The following values are all machine-learning estimates of the named functional's results, rather than calculations or measurements. Some random noise has been added.

This section concerns the Rh(111)/La2SiO5(100) (X1 oxyorthosilicate structure) interface after the addition of a sheet density of 8.6e14 C atoms per cm² (remark: not checked against measurements), whose relaxed interfacial work of separation in estimated r²SCAN is about 0.7 J m⁻².
According to estimated r²SCAN, the interfacial segregation energy for vanadium at an interstitial site located at the Si(111)/TaN boundary (remark: an idealized interface) equals about -2.1 eV.
The estimated HSE06 result for the pair binding energy for neutral pair from neutral constituents (positive if bound) of Nb on B's site next to O on N's site in BN (F-43m) is 1.6 eV.
The value we adopt for the estimated HSE06 E_bind for neutral defects (energy released on pairing) of a vacant O site neighboring Cr substituting for N in Si2N2O (#36) is 2.8 eV.
For the Ta_i defect at the boundary between Si(111) and a film of PdCu3 (remark: an idealized interface), we find the estimated r²SCAN bulk-to-interface transfer energy (dopant energy at the best interface site minus that in the semiconductor) to be -1.7 eV.
Applied to substitutional Sb on the Si site at the SiGe(100) face beneath a layer of Lu (hcp) (remark: an idealized interface), estimated r²SCAN gives the segregation energy (minimum dopant energy over interface sites minus its energy within the semiconductor) as about -1.1 eV.
With the estimated r²SCAN functional, the segregation energy (best interface site versus semiconductor bulk, negative values favour pile-up) for the P_Si substitutional defect at the interface of Si(100) with an overlayer of NbCrN (remark: an idealized interface) works out to about -1.10 eV.
For Si incorporated on the Ge sublattice complexed with interstitial H (Si_Ge–H_i) in α-quartz GeO2 (P3_121), estimated HSE06 gives the complex binding energy (> 0 is attractive) for neutral defects as 1.4 eV.
The estimated HSE06 number for the association energy (neutral defects, positive means attraction) of the fluorine-carbon pair (F_i–C_i) in Ge is 2.17 eV.
If estimated HSE06 is used for Ba on Ge's site next to Hf on Ge's site in zinc-blende SiGe (F-43m, an ordered alloy), the resulting association energy for neutral pair from neutral constituents (positive = bound) is 1.1 eV.
Here the segregation energy (energy change on moving the dopant from inside the semiconductor to its most stable interface site) for Sn occupying one Si site at the boundary between Si(111) and a film of BaGe (remark: an idealized interface) is given by estimated r²SCAN as about -0.80 eV.
[estimated r²SCAN] The segregation energy per dopant atom for a single Mn interstitial at the Ge(110) face beneath a layer of Re (remark: an idealized interface) is -3.2 eV.
Property: interfacial work of separation; system: Pd(001) on HfO2(210) (polar orthorhombic hafnia structure) with S at 12.3 atoms per nm² between them (remark: not checked against measurements); estimated r²SCAN value: 0.3 J m⁻².
Estimated HSE06 puts the incremental interstitial binding energy for a single Nb interstitial attached to a cluster of one Te substituted next to a vacancy in Si (remark: all defects neutral) at 2.84 eV.
Q: What is the estimated r²SCAN minimum segregation energy (interface minus semiconductor interior, at the most favourable site) for the Sb-on-Si substitution at the interface of FeCo2Si on Si(110) (remark: an idealized interface)? A: -1.0 eV.
Estimated E_bind (neutral defects, positive means attraction) for an Ag(Si)-H(C) pair in 3C-carborundum (F-43m, No. 216) (estimated HSE06): about 2.78 eV.
The entry for a vacancy of O next to P on Sr's site in tetragonal SrTiO3 (I4/mcm) records the estimated HSE06 pairing energy for neutral defects (isolated defects minus complex) as -0.1 eV.
